Compound, Symmetry, Functional, Result
R-3m B13C2(01-12) on Immm Na2PtO2(001), -, ML-r2SCAN+rVV10, interface dipole 3.43 eV
tetragonal Ta₂Hf₈Ba₆N₃O₃, No. 99, ML-r2SCAN+rVV10, cohesive energy 6.12 eV/atom